| crystal | method | free energy of grain boundary segregation [eV] |
|---|---|---|
| solid solution of oxygen in silver at a temperature of 550 K | ML-r2SCAN | -0.37 |
| V in Co at 600 K | ML-r2SCAN | -0.18 |
| solid solution of chlorine in titanium at a temperature of 750 K | ML-r2SCAN | -0.37 |
| solid solution of oxygen in titanium at a temperature of 600 K | ML-r2SCAN | -0.09 |
| solid solution of boron in molybdenum at a temperature of 800 K | ML-r2SCAN | -2.91 |
| solid solution of bromine in platinum at a temperature of 550 K | ML-r2SCAN | -1.01 |
| solid solution of osmium in tantalum at a temperature of 400 K | ML-r2SCAN | -0.41 |
| solid solution of zirconium in iridium at a temperature of 500 K | ML-r2SCAN | -0.79 |
| Re in Pd at 500 K | ML-r2SCAN | -0.18 |
| solid solution of yttrium in ruthenium at a temperature of 500 K | ML-r2SCAN | -1.14 |
| solid solution of iridium in aluminum at a temperature of 650 K | ML-r2SCAN | -0.63 |
| Se impurity in HCP Co at T = 500 K | ML-r2SCAN | -0.73 |